amorphous Hf40Si27Ba22Ti11 oxide by ML-r2SCAN+rVV10 (remark: a learned potential made the glass) -> mass density 5.8 g/cm^3
silicon indium zirconium strontium oxynitride glass (In/(Si+In+Zr+Sr) = 0.3, Zr/(Si+In+Zr+Sr) = 0.16, Sr/(Si+In+Zr+Sr) = 0.07, N/(N+O) = 0.44) by ML-r2SCAN+rVV10 (remark: a learned potential made the glass) -> mass density 4.6 g/cm^3